K3TaTe2Se2 in Pnma, no. 62 / ML-HSE06 / predicted electronic band gap: 2.43 eV
In7Ge8AsO28 in P1, no. 1 / an ML model of an optimally tuned hybrid with spin-orbit coupling / predicted electronic band gap: 3.82 eV
Sc2(NH2)F5 in C2, no. 5 / ML-HSE06 / predicted electronic band gap: 6.30 eV
VAs2W2O3F21 in P21/c, no. 14 / ML-HSE06 / predicted electronic band gap: 5.28 eV
Cd11Zn4AlPSe15 in Cm / ML-HSEsol / predicted electronic band gap: 1.60 eV
CsPtUSe3 in Cmcm, no. 63 / ML-HSE06 / predicted electronic band gap: 0.05 eV
HfTiNb4O8N4 in P21 / ML-HSE06 / predicted electronic band gap: 3.04 eV
CsLi2Sr4Si2Cl3 in R-3m, no. 166 / ML-HSEsol / predicted electronic band gap: 0.63 eV